Within ML-r²SCAN, Sc$_{2}$Ta$_{4}$Zn$_{3}$C$_{3}$ [P$\bar{6}$m2] is found to have an estimated E$_{gap}$ of 0.0 eV.

Ca$_{4}$P$_{2}$O$_{9}$ [P$\bar{3}$c1] was studied in ML-r²SCAN, where its estimated E$_{gap}$ equals 5.2 eV.

Within ML-r²SCAN, CsW$_{2}$O$_{6}$ [Cmmm] is found to have an estimated E$_{gap}$ of 0.0 eV.

Within ML-r²SCAN, KPd$_{2}$GaAs [P4mm] is found to have an estimated E$_{gap}$ of 0.0 eV.